A fitted model's guesses for real and hypothetical materials.

ML-r2SCAN meta-GGA predicts that Fe<sub>2</sub>MoAl<sub>3</sub> (space group No. 166) has a first (lowest) plasmon energy of 19.3 eV.
ML-r2SCAN meta-GGA predicts that Cu3MoO3F3 (space group R3) has a birefringence of 0.700.
ML-r2SCAN+rVV10 shifted to the HSE06 gap gives C<sub>16</sub>H<sub>14</sub>CdAs<sub>6</sub>S<sub>4</sub> (space group No. 2) a long-wavelength refractive-index anisotropy of 0.30.
ML-r2SCAN+rVV10 gives EuBa2Sb2 (space group P-3m1) a transport spin polarization P<sub>t</sub> of 86 %.